Estimates, from a fitted model

For each compound: ML-estimated fundamental band gap [electron-volts]; ML-estimated melting point T_m [K]; ML-estimated volume per atom [Å³]; ML-estimated highest optical phonon frequency [cm⁻¹]; ML-estimated static dielectric constant
CuGa₀.₉Cr₀.₁S₂: 2.22 1406 18.77 390 10
C2/m AgAuO₂: 1.48 995 13.99 590 10
CaCr0.95Fe0.05O4: 2.30 1493 13.92 930 7.8
Zn₀.₃₇Mn₂.₆₃O₄: 2.22 1751 10.72 670 12
HgTe₀.₉₆W₀.₀₄Br: 1.96 632 32.2 240 21
P2₁/m Gd₆Ir₂S₇O₆: 1.72 1946 17.24 560 16
InMn₀.₀₄Sn₀.₉₆AsSe: 0.52 935 27.1 230 20
Mg₆SeS₅: 4.89 1905 18.16 330 15
YAgSe₂: 1.86 1394 24.8 200 15
Bi₁.₉Sb₀.₁S₃: 1.27 1007 25.1 300 80
Ba₂Zn₀.₁₈₄B₂Hg₀.₀₁₆S₅.₂: 3.38 1196 23.8 990 9
NdScZnS₄: 2.22 1595 22.0 380 16
EuCdCrSe4: 1.19 1338 24.6 260 15
Ba₃Eu₄O₉: 3.60 2209 17.20 510 22
Rb₂Ag₄O₃: 2.14 977 21.8 550 8.0
Sc₀.₀₈Y₀.₉₂WN₃: 1.78 1891 13.66 960 22
LiZn₀.₂₂W₁.₇₈O₆: 3.66 1245 11.47 970 16
Tl₀.₃In₀.₈Sn₀.₇Se₂: 1.18 923 27.3 190 53
O₇Sb₂Sn₂: 3.32 1324 13.80 790 18
Cd0.58Hg0.42Se: 0.76 1216 28.3 200 15
AgBSeO: 2.65 850 17.51 1500 8
Na₅MnNb₉Ge₂O₃₀: 2.67 1400 12.53 930 23
In₃GeSbTe₇: 0.75 843 32.8 200 41
Bi0.4Y0.6VO4: 2.68 1598 13.49 900 22
PbTe0.9Se0.1: 0.26 1160 32.8 40 380
Cs4CoCu2GeO6: 2.50 1068 21.7 830 8
Nd2SI2O11: 4.50 1183 14.94 1000 11
Sm₃CoGa₀.₉₄Al₀.₀₆S₇: 1.59 1576 21.0 410 15
BaZrS₁.₃₃Se₁.₆₇: 1.47 1705 26.5 350 59
Zn2TeO3: 3.10 1299 15.09 640 11
Rb₃Sn₅Br₃F₁₀: 3.87 640 22.6 420 15
La₂VMgO₆: 1.05 2212 11.98 710 24